Estimates, from a fitted model

Table. ML-estimated fundamental band gap [electron-volts].
PtBr₂ [I4₁/acd, tetragonal]: 1.8
Sr₀.₈₅Pb₀.₁₅Mn₂SnS₄: 1.5
CsAl₀.₆S₁.₄O₆: 7.7
Sb₁₁(TlO₆)₅: 3.0
Ni0.86Ge0.14I2: 1.6
LiBi(PSe₃)₂: 1.3
CsI0.6Br0.4: 6.2
Dy₀.₇₅La₂.₂₅Mg₀.₅SiS₇: 2.8
YFe₂Li₀.₀₀₀₁O₁.₉₉₉₉: 1.1
Cu₂GePbS₄: 1.8
Lu₀.₂Tb₀.₈VO₄: 3.6
Co₀.₀₆Mg₀.₉₄O: 5.0
EuSnHgO₄: 2.5
Al3.9In0.1SnS7: 3.3
Be₀.₅Mg₀.₅P₂: 1.9
Rb₂Zn₃S₄: 3.8
K₂BaGe₃Te₈: 1.1
RbInBr3 [I4/mmm]: 2.6
PbRu₂O₆ [P3̄1m, trigonal]: 0.41
HoIO: 4.5
Co₆Ge₆H₁₂O₂₄: 3.6
Rb₂AgCl₂I: 3.5
Mn2Ru1.92Ta0.08O7: 0.59
NbTl3Se4 [I-43m]: 1.7